Au₃Se₂(212) slab in P1̄ | ML-r²SCAN+rVV10 | direction-averaged surface stress (tensile positive): 0.54 N/m
Ho₄Fe₃SiB₁₂Mo₂(551) slab in F4̄3m | ML-r2SCAN | direction-averaged surface stress (tensile positive): 1.80 N/m
SrLaY₂In(100) slab in P4/mbm | ML-r2SCAN | direction-averaged surface stress (tensile positive): 0.69 N/m
Y2S3 in R-3c, (10-11) surface | ML-r2SCAN | direction-averaged surface stress (tensile positive): 0.48 N/m
CaZn₂O₃(011̄2) slab in R3̄m | ML-r2SCAN | direction-averaged surface stress (tensile positive): 1.05 N/m
ZnSnO₃(112̄0) slab in R3̄ | ML-r2SCAN | direction-averaged surface stress (tensile positive): 2.07 N/m
Gd₅Sc₅Ti₁₀O₃₄(001) slab in P4̄m2 | ML-r2SCAN | direction-averaged surface stress (tensile positive): 1.01 N/m
Tb₃SO₆(BO₃) in P6₃, (101̄0) facet | ML-r2SCAN | direction-averaged surface stress (tensile positive): 0.64 N/m
Al3GaAs4 in P-43m, (100) surface | ML-r²SCAN+rVV10 | direction-averaged surface stress (tensile positive): 0.13 N/m
Ba₂Au(PO₄)₂(100) slab in C2/m | ML-r2SCAN | direction-averaged surface stress (tensile positive): 0.42 N/m
NdSe₂(010) slab in P2₁/c | ML-r²SCAN+rVV10 | direction-averaged surface stress (tensile positive): 0.60 N/m
AuSO₄(100) slab in Pbca | ML-r2SCAN | direction-averaged surface stress (tensile positive): -0.02 N/m
Sr₂PtZn₇(001) slab in P4̄m2 | ML-r2SCAN | direction-averaged surface stress (tensile positive): 0.48 N/m
YThFe₂Si₂C(001) slab in I4mm | ML-r2SCAN | direction-averaged surface stress (tensile positive): 1.18 N/m
Na2Ba2Te2O9 in P63/mmc, (11-21) surface | ML-r2SCAN | direction-averaged surface stress (tensile positive): 0.02 N/m
Ca₂N(011̄8) slab in R3̄m | ML-r²SCAN+rVV10 | direction-averaged surface stress (tensile positive): 0.64 N/m
NiGe₂O₅(010) slab in P2₁/c | ML-r²SCAN+U | direction-averaged surface stress (tensile positive): 0.99 N/m
Cu₃PSe₂S₂(110) slab in Pmn2₁ | ML-r2SCAN | direction-averaged surface stress (tensile positive): -0.24 N/m
L12 YbIn₃(111) slab | ML-r2SCAN | direction-averaged surface stress (tensile positive): 1.05 N/m
In₄Ir₁₅Pt₅W₄(001) slab in P2/m | ML-r2SCAN | direction-averaged surface stress (tensile positive): 1.68 N/m
Sr₅Cu₂(100) slab in C2/c | ML-r2SCAN | direction-averaged surface stress (tensile positive): 0.32 N/m
InPb(101) slab in Pnma | ML-r2SCAN | direction-averaged surface stress (tensile positive): 0.50 N/m
MgFe3Ge in P4/nmm, (110) surface | ML-r2SCAN | direction-averaged surface stress (tensile positive): 1.19 N/m
NaSi in I41/amd, (001) surface | ML-r2SCAN | direction-averaged surface stress (tensile positive): 0.40 N/m
RaCaTi2O6 in C2/c, (010) surface | ML-r2SCAN | direction-averaged surface stress (tensile positive): 0.45 N/m
LuCo2Ge2 in I4/mmm, (001) surface | ML-r2SCAN | direction-averaged surface stress (tensile positive): 0.58 N/m
Bi₃Se₅(110) slab in C2/m | ML-r2SCAN | direction-averaged surface stress (tensile positive): 0.11 N/m
PtHf₂Ga₄Zn(101̄4) slab in R3̄m | ML-r2SCAN | direction-averaged surface stress (tensile positive): 2.61 N/m
Zr₄VB₂(001) slab in Pm | ML-r2SCAN | direction-averaged surface stress (tensile positive): 1.35 N/m
Al₃PdSi₄(101) slab in Pmm2 | ML-r2SCAN | direction-averaged surface stress (tensile positive): 0.82 N/m
SrRhOsGa₂(001) slab in I4̄m2 | ML-r2SCAN | direction-averaged surface stress (tensile positive): 0.75 N/m
NaNd₃GaSe₇(101̄0) slab in P6₃ | ML-r2SCAN | direction-averaged surface stress (tensile positive): 0.30 N/m